Output of a DFT surrogate for real and hypothetical materials (not simulated directly):

Task: estimate the ML-r2SCAN result for Ca1 O8 Ta1 V3 (P1, #1).
Answer: paramagnetic Curie temperature θp -24 K

Task: estimate the ML-r2SCAN+U result for PdV2Al20 (Fd-3m).
Answer: paramagnetic Curie temperature θp 54 K